Surrogate-model predictions for known or invented materials.

The (0001) surface of PbSiC2 [R3m] was studied in ML-DFT (r2SCAN), where its adsorption energy E<sub>ads</sub> of O at the r2SCAN level equals 0.62 eV.
Within ML-RPBE, the (0001) surface of U3Co7B2 [R-3m] is found to have a nitrogen adsorption energy calculated with the RPBE functional of -1.31 eV.
the (1 0 3) tetragonal Rh<sub>16</sub>Sn<sub>4</sub>AgZn<sub>7</sub>Mg<sub>4</sub> surface [P4/mmm] was studied in an ML model of the study of adsorption in HSE06+D4 (starting from r²SCAN's structures), where its ΔE<sub>ads</sub> of H (HSE06-D4) equals -0.98 eV.
Within ML-RPBE, the (010) surface of Cu2Si4O13 [P-1] is found to have a hydrogen adsorption energy calculated with the RPBE functional of -1.70 eV.
Within ML-RPBE, the (1 1 1) tetragonal Ni<sub>8</sub>La<sub>2</sub>Ca<sub>2</sub>Sb<sub>2</sub>AsP<sub>8</sub> surface [P4/nmm] is found to have a hydrogen adsorption energy calculated with the RPBE functional of -0.07 eV.
Within ML-RPBE, the (0 1 0) orthorhombic SnAg<sub>3</sub> surface [Cmcm] is found to have an OOH adsorption energy (RPBE) of 3.88 eV.
Within ML-BEEF-vdW, on RPBE's structures, the (11-21) surface of ZnMn6Ga6 [P6/mmm] is found to have a BEEF-vdW hydrogen adsorption energy E<sub>ads</sub> of -0.40 eV.
Within an ML model of the study of adsorption in HSE06 (starting from r²SCAN's structures), the (10-10) trigonal Pd<sub>7</sub>NbSc<sub>8</sub>Mg<sub>7</sub>Hf surface [P3m1] is found to have an adsorption energy E<sub>ads</sub> of OH calculated with the HSE06 hybrid functional of -2.36 eV.
Within an ML model of the study of adsorption in HSE06 (starting from r²SCAN's structures), the (1 1 1) monoclinic PbMgY<sub>2</sub>O<sub>6</sub> surface [P2<sub>1</sub>/c] is found to have an oxygen adsorption energy calculated with the HSE06 hybrid functional of 2.52 eV.
The (101) surface of CuPS [Pnma] was studied in an ML model of the study of adsorption in HSE06 (starting from r²SCAN's structures), where its adsorption energy E<sub>ads</sub> of OH calculated with the HSE06 hybrid functional equals -0.14 eV.
Within ML-RPBE, the (001) surface of Zr2CrSi6 [Fddd] is found to have a nitrogen adsorption energy calculated with the RPBE functional of -1.00 eV.
Within ML-DFT (r2SCAN), the (1 1 1) orthorhombic GaW surface [Cmcm] is found to have an adsorption energy E<sub>ads</sub> of N at the r2SCAN level of -1.14 eV.